Learned estimates of DFT results for materials that may not exist.

[ML-DD-RSH-CAM with spin-orbit coupling] Na4AlSe3 (No. 12): predicted bandgap energy = 3.70 eV
[ML-GGA-PBEsol] (10-12) PtRe3N6 surface (No. 193): work function φ = 5.48 eV
[ML-HSE] Sr3Li3Hf6Zr2As3O28 (P61): predicted bandgap energy = 5.42 eV
[ML-r²SCAN] RbLaW2O8 (No. 12): average electron effective mass = 4.5 m_0
[ML-r²SCAN] VZrTiPd4Ge4 (No. 6): incompressibility = 146 GPa
[ML-r²SCAN] Sr2SeTe (P4/mmm) (remark: without LO-TO splitting): highest phonon wavenumber at q = 0 (without LO–TO splitting) = 147 cm-1
[ML-r²SCAN] a-Al2O3/PbZr interface (remark: a learned potential made the glass): rigid work of separation = 0.66 J/m²
[ML-r²SCAN] Ta10Ga6B (No. 162): plasma frequency ωp = 2.96 eV
[ML-HSE] HfS2 (R-3m), Mg on Hf's site (remark: further charges may be stable): (-1/0) acceptor level above the valence band = 0.22 eV
[ML-QSGW] Mg2CdZnS4 (No. 121): predicted bandgap energy = 4.81 eV
[ML-r2SCAN+rVV10 with HSE06 band edges] orthorhombic KAuO2 (011) deposited on orthorhombic ZrGeTe4 (010): valence band offset (KAuO2 relative to ZrGeTe4) = -1.75 eV
[ML-r2SCAN+rVV10 with HSE06 band edges] RbCdAs (No. 129), Cd_i center (remark: further charges may be stable): (0/+1) donor level above the valence band = 0.59 eV